Estimated by a model fitted to DFT

Calculations on a film of Cu(110) [Fm-3m] on HfS3(001) [P21/m] with ML-estimated r²SCAN+rVV10 (remark: this method failed a lab check: work of separation) yield a work of interfacial separation of 1.4 J/m^2.

Calculations on C2/m CuAl(10-1) on Pnma TiB(101) with ML-estimated r²SCAN+rVV10 yield a work of interfacial separation of 3.9 J/m^2.

With ML-estimated r²SCAN+rVV10, we obtain for P-3m1 Ti2O(0001) on R-3m SmSI(0001) (remark: this method failed a lab check: work of separation) a work of interfacial separation of 1.2 J/m^2.

Calculations on a film of Co(10-11) [P63/mmc] on LuNbO4(110) [C2/c] with ML-estimated r²SCAN+rVV10 (remark: this method failed a lab check: work of separation) yield a work of interfacial separation of 1.2 J/m^2.

Calculations on a film of SiTe2(01-11) [P-3m1] on Au(111) [Fm-3m] with ML-estimated r²SCAN+rVV10 yield a work of interfacial separation of 1 J/m^2.

Calculations on a film of V3Sb(110) [Pm-3n] on V2C(010) [Pbcn] with ML-estimated r²SCAN+rVV10 yield a work of interfacial separation of 6.1 J/m^2.

Calculations on a film of YSb(100) [Fm-3m] on Y3Al5O12(100) [Ia-3d] with ML-estimated r²SCAN+rVV10 (remark: this method failed a lab check: work of separation) yield a work of interfacial separation of 1.1 J/m^2.

With ML-estimated r²SCAN+rVV10, we obtain for I4/m Nb21S8(110) on Cmcm Hf3AlN(001) a work of interfacial separation of 4.4 J/m^2.